Task: estimate the ML-r2SCAN+rVV10 result for a-Hf0.47Si0.36Al0.17O1.92 (remark: a learned potential made the glass).
Answer: mass density ρ_m 5.80 g cm⁻³

Task: estimate the ML-r2SCAN+rVV10 result for amorphous Sb44Ge34Se22 (remark: a learned potential made the glass).
Answer: mass density ρ_m 5.55 g cm⁻³

Q: What does ML-r2SCAN+rVV10 give for a-Bi0.69La0.22Ta0.09O1.59 (remark: a learned potential made the glass)?
A: The mass density ρ_m is 7.83 g cm⁻³.

Task: estimate the ML-r2SCAN+rVV10 result for a-Al0.82B0.18O1.5 (remark: a learned potential made the glass).
Answer: mass density ρ_m 2.99 g cm⁻³

Task: estimate the ML-r2SCAN+rVV10 result for a-Hf0.53Nb0.27Sr0.2O1.94 (remark: a learned potential made the glass).
Answer: mass density ρ_m 6.95 g cm⁻³

Task: estimate the ML-r2SCAN+rVV10 result for amorphous In6Se56S38 (remark: a learned potential made the glass).
Answer: mass density ρ_m 3.60 g cm⁻³

Task: estimate the ML-DFT (r2SCAN) result for a-W0.83B0.13N0.04 (remark: a learned potential made the glass).
Answer: mass density ρ_m 16.65 g cm⁻³

Q: What does ML-r2SCAN+rVV10 give for amorphous B63Si32Al5 oxide (remark: a learned potential made the glass)?
A: The mass density ρ_m is 2.05 g cm⁻³.

Q: What does ML-r2SCAN+rVV10 give for a-Ge0.05Te0.95 (remark: a learned potential made the glass)?
A: The mass density ρ_m is 5.69 g cm⁻³.

Q: What does ML-r2SCAN+rVV10 give for amorphous B50La39Ge11 oxide (remark: a learned potential made the glass)?
A: The mass density ρ_m is 4.54 g cm⁻³.

Q: What does ML-r2SCAN+rVV10 give for amorphous Ti47P40La13 oxide (remark: a learned potential made the glass)?
A: The mass density ρ_m is 3.65 g cm⁻³.

Task: estimate the ML-r2SCAN+rVV10 result for amorphous Al73Cu27 oxide (remark: a learned potential made the glass).
Answer: mass density ρ_m 3.69 g cm⁻³

Q: What does ML-r2SCAN+rVV10 give for a-Ti0.6B0.4O1.8 (remark: a learned potential made the glass)?
A: The mass density ρ_m is 3.19 g cm⁻³.

Q: What does ML-r2SCAN+rVV10 give for amorphous lanthanum lutetium oxynitride (Lu/(La+Lu) = 0.09, N/(N+O) = 0.25) (remark: a learned potential made the glass)?
A: The mass density ρ_m is 6.32 g cm⁻³.

Q: What does ML-r2SCAN+rVV10 give for a-Ga0.38Ag0.06As0.34Se0.22 (remark: a learned potential made the glass)?
A: The mass density ρ_m is 5.33 g cm⁻³.

Task: estimate the ML-r2SCAN+rVV10 result for a-As0.29Se0.57S0.14 (remark: a learned potential made the glass).
Answer: mass density ρ_m 4.08 g cm⁻³

Task: estimate the ML-r2SCAN+rVV10 result for a-Ta0.62Y0.19Zr0.19O2.21 (remark: a learned potential made the glass).
Answer: mass density ρ_m 7.08 g cm⁻³

Task: estimate the ML-r2SCAN+rVV10 result for amorphous In61Co39 oxide (remark: a learned potential made the glass).
Answer: mass density ρ_m 6.53 g cm⁻³

Q: What does ML-DFT (r2SCAN) give for amorphous Ta62Ca24B7P7 (remark: a learned potential made the glass)?
A: The mass density ρ_m is 9.63 g cm⁻³.

Task: estimate the ML-DFT (r2SCAN) result for Co0.46Al0.44Ta0.1 metallic glass (remark: a learned potential made the glass).
Answer: mass density ρ_m 7.35 g cm⁻³

Task: estimate the ML-r2SCAN+rVV10 result for a-P0.42S0.58 (remark: a learned potential made the glass).
Answer: mass density ρ_m 2.37 g cm⁻³

Task: estimate the ML-r2SCAN+rVV10 result for a-In0.71Zn0.12S0.17 (remark: a learned potential made the glass).
Answer: mass density ρ_m 6.07 g cm⁻³

Q: What does ML-r2SCAN+rVV10 give for a-Si0.79B0.16Mg0.05O1.87 (remark: a learned potential made the glass)?
A: The mass density ρ_m is 2.18 g cm⁻³.

Task: estimate the ML-r2SCAN+rVV10 result for amorphous niobium oxynitride (N/(N+O) = 0.13) (remark: a learned potential made the glass).
Answer: mass density ρ_m 4.48 g cm⁻³